{"compound": "TaB2/β-Ga2O3(-201) metal-semiconductor junction", "method": "ML-r2SCAN", "interfacial energy per unit area (γ_int) [J m-2]": 0.4}
{"compound": "PdPb2/Ge(111) metal-semiconductor junction", "method": "ML-r2SCAN", "interfacial energy per unit area (γ_int) [J m-2]": 0.5}
{"compound": "YPt3 on AlGaAs2(110)", "method": "ML-r2SCAN", "interfacial energy per unit area (γ_int) [J m-2]": 0.2}
{"compound": "IrTe2/In2AsP(001) metal-semiconductor junction", "method": "ML-r2SCAN", "interfacial energy per unit area (γ_int) [J m-2]": 0.6}
{"compound": "Zr2Ni/Ga2AsP(110) metal-semiconductor junction", "method": "ML-r2SCAN", "interfacial energy per unit area (γ_int) [J m-2]": -0.6}
{"compound": "Ti2N/AlGaSb2(001) metal-semiconductor junction", "method": "ML-r2SCAN", "interfacial energy per unit area (γ_int) [J m-2]": 1.0}
{"compound": "Ag/GaN(000-1) metal-semiconductor junction", "method": "ML-r2SCAN", "interfacial energy per unit area (γ_int) [J m-2]": 1.7}
{"compound": "ScPt/ZnSe(110) metal-semiconductor junction", "method": "ML-r2SCAN", "interfacial energy per unit area (γ_int) [J m-2]": -0.1}